Surrogate-model predictions

At the ML-estimated HSE06 level, a complex of substitutional Ca on the Ga site and the F interstitial at nearest-neighbour separation in InGaZnO4 (P2/m) (an ordered alloy) shows a Fermi-level-dependent binding energy at mid-gap of 0.24 eV. At the ML-HSE06 level, a nearest-neighbor pair of Be on the Ga site and Ag in place of one Ga atom in ZB GaAs shows an association energy for Ag_Ga(-1) + Be_Ga(-1) → Ag_Ga–Be_Ga(-2) of -0.14 eV. At the surrogate HSE06 level, Se at a site normally held by P with the Hf-on-Ga substitution as its nearest neighbour in zinc-blende GaP (F-43m) shows a binding energy of the pair in charge state +2 of -0.43 eV. At the ML-HSE06 level, the Ta_Zn-Ni_i pair in zinc-blende ZnSe (F-43m) shows a binding energy of the pair in charge state 0 of 0.36 eV. At the surrogate HSE06 level, F on the O site next to interstitial K in rutile GeO2 (remark: shallow levels aren't counted) shows a +2/0 charge-state transition energy above the VBM of 3.64 eV. According to ML-predicted HSE06, a Na_i interstitial beside sodium on the silicon site in alpha-quartz SiO2 has a binding energy (positive if they attract) (Na_Si(+1) + Na_i(+1) → Na_Si–Na_i(+2)) of 0.29 eV. At the ML-HSE06 level, a nearest-neighbor pair of a B vacancy and Zr in place of one B atom in cubic BAs (F-43m) shows a binding energy (attraction positive) for Zr_B(+1) + v_B(-1) → Zr_B–v_B(0) of 1.38 eV. According to estimated HSE06, substitutional Sc on the Hf sublattice next to a N atom at an interstitial site in monoclinic HfO2 (P21/c) (remark: shallow levels aren't counted) has a +2/+1 level below the conduction band minimum of 4.28 eV.